Learned estimates of DFT results (not calculations).

Hf2Ga3 on top of 4H-SiC(0001) by ML-DFT-r2SCAN -> interface energy 1.7 J/m²